A fitted model's guesses for possibly hypothetical materials (not first-principles results)

amorphous N0.7Si0.3O2.35 on GaN
functional: ML-r2SCAN with hybrid band edges
remark: a learned potential made the glass; this method failed a lab check
ΔEc (N0.7Si0.3O2.35 relative to GaN): 2.8 eV

AgTa0.25Sb0.75O3/LaGa0.5In0.5O3 heterojunction grown on KTaO3(001)
functional: an ML model of a dielectric-dependent hybrid+SOC
remark: this method failed a lab check
VBO (AgTa0.25Sb0.75O3 relative to LaGa0.5In0.5O3): 0.5 eV

monoclinic Ir2Ca2Si (C2/c, no. 15), diffusion of interstitial Ir, path: the easiest
functional: ML-r2SCAN on a learned potential's paths
migration energy: 0.9 eV

trigonal Ag2Pa3Fr5PoO10 (P-3, no. 147)
functional: ML-r2SCAN+rVV10
average electron effective mass: 1.1 mₑ

monoclinic Cr2Ba3O8 (C2/c, no. 15)
functional: ML-HSE06
predicted energy gap: 2.1 eV

monoclinic Ta2ZnSrNaN5 (Cc, no. 9)
functional: ML-HSE06
predicted energy gap: 3.5 eV

glassy Sn18.9Ta9.1In4.6O67.4
functional: ML-r²SCAN
remark: a learned potential made the glass
low-frequency dielectric constant: 16

glassy Hf24.2Ta6.1Ti1.9O67.7
functional: ML-r2SCAN+rVV10
remark: a learned potential made the glass
modulus of elasticity: 138 GPa

monoclinic Cd3SbI2F (Pm, no. 6)
functional: ML-r2SCAN+rVV10
average electron effective mass: 0.18 mₑ

monoclinic TiHf5Ba6S18 (C2/m, no. 12)
functional: ML-r²SCAN
total (electronic + ionic) dielectric constant: 100

interface between In0.8P0.2O1.7 and GaN
functional: ML-r2SCAN with hybrid band edges
remark: a learned potential made the glass; this method failed a lab check
ΔEc (In0.8P0.2O1.7 relative to GaN): -0.7 eV

orthorhombic In4LaNaS8 (Fddd, no. 70), In-on-La antisite (In_La)
functional: ML-r2SCAN with HSE06 band edges
remark: further charges may be stable
trap level Et − Ev (1−/0): 2.0 eV

triclinic ScMg2AsBr2O5 (P-1, no. 2)
functional: ML-r²SCAN
r2SCAN-calculated ε_inf: 3.3

Si0.53125Ge0.46875/Si0.6875Ge0.21875Sn0.09375 on Si(001)
functional: ML-HSE06+SOC
remark: this method failed a lab check
VBO (Si0.53125Ge0.46875 relative to Si0.6875Ge0.21875Sn0.09375): -0.1 eV

rhombohedral TiMgO3 (R3c, no. 161), Li replacing Mg (Li_Mg)
functional: ML-DD-RSH-CAM
remark: further charges may be stable
trap level Et − Ev (1−/0): 1.8 eV

orthorhombic HoScNiO4 (Imma, no. 74)
functional: ML-r2SCAN+U and HSE06
high-frequency dielectric constant ε∞: 3.9